At the ML-r²SCAN with HSE06 band edges level, an Ir dopant on an O site (Ir_O) in monoclinic Ba2Sn3O8 in C2/m (remark: further charges may be stable) shows a (0/-) CTL above the VBM of 2.89 eV.